Within ML-HSE06, CsCaWReO8 (space group P2/c, #13) is found to have a predicted band gap of 4.59 eV.
Zn3Ti3O6(AcO3)2 (space group I4/mmm, #139) was studied in ML-G0W0 with spin-orbit coupling, where its predicted band gap equals 3.92 eV.
Po12Si12O47Te (space group P1, #1) was studied in ML-HSE06, where its predicted band gap equals 3.56 eV.
Within ML-HSE06, K3Sr5Ca3Y3Te13S (space group P2/m) is found to have a predicted band gap of 1.81 eV.
Within ML-HSE06, Hg3Ga2S6 (space group P21, #4) is found to have a predicted band gap of 1.92 eV.
Within ML-HSE06, AuP (space group P42/mmc) is found to have a predicted band gap of 0.80 eV.
C17H15O3 (space group P-1) was studied in ML-HSE06, where its predicted band gap equals 3.13 eV.
LaTbScMgO6 (space group P42, #77) was studied in ML-GW (G₀W₀@HSE06) (remark: 4f levels left out), where its predicted band gap equals 1.17 eV.
Zn3Mo2O8(TeO3) (space group C2/m) was studied in ML-HSE06, where its predicted band gap equals 4.35 eV.
Ca4AlSiSeN2F7 (space group Pc) was studied in ML-HSE06, where its predicted band gap equals 4.40 eV.
Ti2SnGe9N12O6 (space group P21, #4) was studied in ML-HSE06, where its predicted band gap equals 3.76 eV.
K4SnGeSe6 (space group P1) was studied in ML-HSE06, where its predicted band gap equals 2.68 eV.
Cs4TlGa2I8 (space group Pnnm, #58) was studied in ML-HSE06, where its predicted band gap equals 2.11 eV.
Na2Ni(CO3)2 (space group P-3, #147) was studied in ML-HSE06, where its predicted band gap equals 5.24 eV.
Within ML-HSE06, KBi2SbO6 (space group R3, #146) is found to have a predicted band gap of 4.02 eV.
Within ML-HSE06, TiAl3FeCu2Sn (space group Pm, #6) is found to have a predicted band gap of 0.00 eV.